Rough figures, taken from calculations and perturbed at random.

Property: metastable charge-state transition level (0/-1) under the CBM; system: Si on Hf's site next to a vacancy of Hf in HfO2 (Pca21) (remark: the host may rearrange around Si_Hf–v_Hf(0)); approximate HSE06 value: about 4.34 eV.
The approximate HSE06 value of the metastable charge-state transition level (-2/-3) under the CBM for the hydrogen-boron pair (H_{i}–B_{Be}) in wurtzite beryllium oxide (P6_3mc) is 1.21 eV.
Approximate HSE06 puts the metastable charge-state transition level (-1/-2) under the CBM for the hydrogen-hydrogen pair (H_{i}–H_{i}) in fluorite calcium fluoride at 2.81 eV.
If approximate HSE06 is used for the magnesium-germanium pair (Mg_{Zr}–Ge_{Zr}) in monoclinic zirconia (P2_1/c) (remark: the host may rearrange around Ge_Zr–Mg_Zr(0)), the resulting metastable charge-state transition level (0/-1) under the CBM is 3.48 eV.
In approximate HSE06, the metastable charge-state transition level (-5/-6) under the CBM associated with the phosphorus-fluorine pair (P_{Si}–F_{O}) in zircon-type hafnium silicate (remark: some electrons of F_O–P_Si(-6) may be the host's own; F_O–P_Si(-6) may not be converged; the host may rearrange around F_O–P_Si(-6)) is 1.4 eV.
Property: metastable charge-state transition level (+3/+2) under the CBM; system: the vacancy-fluorine pair (v_{O}–F_{O}) in cassiterite (tin dioxide); approximate HSE06 value: 0.95 eV.
With exchange and correlation described by approximate HSE06, the metastable charge-state transition level (+1/0) under the CBM for Al on La's site next to interstitial H in hexagonal La2O3 (P-3m1) is 0.15 eV.
Here the metastable charge-state transition level (0/-1) under the CBM for the nitrogen-nitrogen pair (N_{O}–N_{O}) in o-hafnium oxide (Pca2_1) is given by approximate HSE06 as about 2.38 eV.
Checked the approximate HSE06 metastable charge-state transition level (+6/+5) under the CBM for sulfur substituting for oxygen in monoclinic hafnium oxide (remark: the host may rearrange around S_O(+6); S_O(+6) may not be converged) and got 3.92 eV.
Result for C on O's site next to C on O's site in bixbyite In2O3 (Ia-3) (remark: C_O–C_O(+6) may not be converged; a level of C_O–C_O may be missing), approximate HSE06 level, metastable charge-state transition level (+7/+6) under the CBM: 2.72 eV.
For the metastable charge-state transition level (0/-1) under the CBM for the hydrogen-oxygen pair (H_{i}–O_{F}) in fluorite calcium fluoride, the approximate HSE06 value is 0.03 eV.
Going by approximate HSE06, the metastable charge-state transition level (-1/-2) under the CBM for the vacancy-hafnium pair (v_{Y}–Hf_{Y}) in cubic yttrium oxide (Ia-3) should be 4.33 eV.
In this work, the metastable charge-state transition level (0/-1) under the CBM for interstitial H next to interstitial H in HfO2 (Pca21) at the approximate HSE06 level is about 0.15 eV.
Question: For F on O's site next to Sn on Ga's site in β-Ga2O3 (C2/m), what is the metastable charge-state transition level (+1/0) under the CBM in approximate HSE06? Answer: about 0.88 eV.
